# Surrogate-model predictions for real and hypothetical materials

According to ML-r2SCAN+rVV10, amorphous Zn₁₉.₁In₁₁.₂Ge₁₁.₂O₅₈.₄ (remark: a learned potential made the glass) has a formation energy E_f of -1.69 eV/atom.
At the ML-r2SCAN+rVV10 level, half-Heusler NbFeSb (100) on hexagonal ZnO (101̄0) (remark: this method failed a lab check) shows a separation work of 1.98 J m⁻².
According to ML-r2SCAN, a crystalline Au₃Pd/a-HfSiO₄ gate stack (remark: a learned potential made the glass; this method failed a lab check) has an effective work function (EWF) of 5.44 eV.
According to ML-r2SCAN, the (311) surface of Sc2InS4 (space group Fd-3m) has a surface energy γ of 0.49 J m⁻².